Approximate values from a learned model for real and hypothetical materials (not simulated directly):

Formula & Space group & Functional & Remark & Result \\
\hline
Ca2V2AsNO12 & P-31c & ML-r2SCAN & - & modulus of rigidity 43.3 GPa \\
amorphous Ti78Zn22 oxide & - & ML-r2SCAN+rVV10 & a learned potential made the glass & Young modulus 118 GPa \\